{"formula": "CaBe8Cd3S12", "sg": "P1", "xc": "ML-r²SCANh", "predicted band gap with spin-orbit coupling [eV]": 3.99}